Estimates for ideal, clean interfaces

surrogate r²SCAN+rVV10 predicts that the YIr2(100)/ZrMo2(100) interface has an ideal work of separation of 6.09 J/m2.